TaV3Ga2 in C2/m / ML-r2SCAN / plasma frequency ωp: 2.3 eV
Mg1 Pd7 Se2 in I4/mmm / ML-r2SCAN / plasma frequency ωp: 3.5 eV
Ag6 F3 O1 in C2/m / ML-r2SCAN / plasma frequency ωp: 2.2 eV
F8 La1 Na2 Sr1 in Pbcn / ML-r2SCAN / plasma frequency ωp: 0.5 eV
Ac1 La2 Zn1 in Immm / ML-r2SCAN / plasma frequency ωp: 3.5 eV
Ba8 Rh2 Ru3 in P4/nmm / ML-r2SCAN / plasma frequency ωp: 1.7 eV
Ti6PtNi5 in Cmmm / ML-r2SCAN / plasma frequency ωp: 4.0 eV
Cu1 S2 Tm4 in Cmcm / ML-r2SCAN / ħω_p (r²SCAN): 2.5 eV
La1 Ru6 Sc5 in Immm / ML-r2SCAN / plasma frequency ωp: 5.6 eV
ZrAu8Cu2 in C2/m / ML-r2SCAN / plasma frequency ωp: 4.1 eV
Al4 Ni3 Zn9 Zr6 in R3̄m / ML-r2SCAN / plasma frequency ωp: 2.3 eV
Nb1 O2 P8 Te1 Ti8 in I4/mmm / ML-r2SCAN / ħω_p (r²SCAN): 3.2 eV
Ir1 Rh2 W1 in P4/mmm / ML-r2SCAN / plasma frequency ωp: 5.9 eV
Cu3 Sn1 in P6₃/mmc / ML-r2SCAN / plasma frequency ωp: 7.1 eV
Ba2Sr6La in C2/m / ML-r2SCAN / plasma frequency ωp: 1.4 eV
Bi11 In1 Pd6 in C2 / ML-r2SCAN / plasma frequency ωp: 3.4 eV
Al1 In1 La1 Zn2 in I4̄m2 / ML-r2SCAN / plasma frequency ωp: 4.6 eV
Cr1 Cu2 Pd3 in P4/mbm / ML-r2SCAN / plasma frequency ωp: 3.3 eV
Au4 Mg14 Sr3 Zn5 in Amm2 / ML-r2SCAN / plasma frequency ωp: 4.1 eV
Al29 In7 Mg3 Rh7 Zn2 in P4/mmm / ML-r2SCAN / plasma frequency ωp: 3.6 eV
Ta2TeSe3 in Pm / ML-r²SCAN+rVV10 / plasma frequency ωp: 2.2 eV
ZnTi2Se4 in Pc / ML-r2SCAN / ħω_p (r²SCAN): 0.6 eV
Ca2 Pt6 Sb1 in C2/m / ML-r2SCAN / plasma frequency ωp: 3.6 eV
Co1 Ga5 Tm1 in P4/mmm / ML-r2SCAN / plasma frequency ωp: 4.9 eV
Ca3 Cu4 Sn7 in C2/m / ML-r2SCAN / plasma frequency ωp: 4.0 eV
Ni2 Sc3 Si4 in C2/m / ML-r2SCAN / plasma frequency ωp: 3.1 eV
C2 La1 Y1 in Pmn2₁ / ML-r²SCAN, from the Fermi surface / mean free-carrier plasma frequency ωpl: 2.4 eV
Ag8 Mn1 Ti2 Zn2 in P6₃/mmc / ML-r2SCAN / plasma frequency ωp: 3.3 eV
Au2RuTe3 in P63/mmc / ML-r²SCAN+rVV10 / plasma frequency ωp: 1.9 eV
TiMnCoSn in Pmmm / ML-r2SCAN / plasma frequency ωp: 3.3 eV
Ga2 Mg3 Y3 Zn1 in P6̄2m / ML-r2SCAN / plasma frequency ωp: 2.7 eV
Pt2Zn3Pd3 in Pmmm / ML-r2SCAN / plasma frequency ωp: 5.9 eV